Compound	Symmetry	Method	Result
monoclinic FeBr2	C2/m, monoclinic	ML-HSE06	electronic contribution to the dielectric constant 3.9
monoclinic CdSeSbP	Cc, monoclinic	ML-r²SCAN	high-frequency dielectric constant ε_∞ (r2SCAN) 11
tetragonal Ca2Sc2(B2O5)(BO3)2	P4mm, tetragonal	ML-r²SCAN	high-frequency dielectric constant ε_∞ (r2SCAN) 3.2
hexagonal Na6ZnO4	P63mc, hexagonal	ML-r²SCAN	electronic contribution to the dielectric constant 3.0
Li6CdGa4As4S4	P-1	ML-HSE06, on the structure from r²SCAN	ε_∞ (HSE06) 6.6
trigonal MgAs2P2O11	P-3, trigonal	ML-r²SCAN+U and HSE06	electronic contribution to the dielectric constant 3.0
orthorhombic BiFeO3	Pnma, orthorhombic	ML-HSE06	electronic contribution to the dielectric constant 7.0
orthorhombic Mg2GaAsN4	Pmn21, orthorhombic	ML-r²SCAN	electronic contribution to the dielectric constant 4.7